1. Zn₅As₂S₁₀ (C222, #21), fluorine-on-sulfur substitution (F(S)), in the growth that favours it most: ML-r²SCAN with HSE06 band edges (remark: further charges may be stable) ΔHf (EF = E_VBM + Eg/2) 1.15 eV
2. Pb(111) on Zr-ended CaZrO3(010) (orthorhombic perovskite structure): ML-r²SCAN+rVV10 with HSE06 band edges n-type barrier height 2.15 eV
3. La₂CoO₄ (I4/mmm, #139): ML-r²SCAN+U mh* 1.52 mₑ
4. K3V5O14 (P31m), (0001) surface: ML-r²SCAN specific surface energy 0.32 J m⁻²